Surrogate-model predictions

ML-estimated HSE predicts that a titanium-on-hafnium substitution paired with the chromium interstitial in baddeleyite-type hafnium oxide has a complex binding energy for Fermi level at the host's own trapped hole's level (energy cost of separating the pair) of 0.44 eV.
ML-predicted HSE predicts that a carbon-on-gallium substitution paired with a lithium-on-gallium substitution in CuAu-I ordered In0.5Ga0.5As (ordered mixed crystal) (remark: shallow levels aren't counted) has an acceptor level (0/−) above E_v of 0.07 eV.
ML-estimated HSE predicts that In on Ga's site next to a vacancy of Ga in wurtzite GaN (space group P63mc) has a complex binding energy for In_{Ga}^× + V_{Ga}′′′ -> (In_{Ga}–V_{Ga})′′′ (energy cost of separating the pair) of 0.09 eV.
surrogate HSE predicts that a gallium-on-silicon substitution paired with the nitrogen interstitial in 4H-silicon carbide (space group P63mc) (remark: shallow levels aren't counted) has a double acceptor level (−/2−) above E_v of 2.67 eV.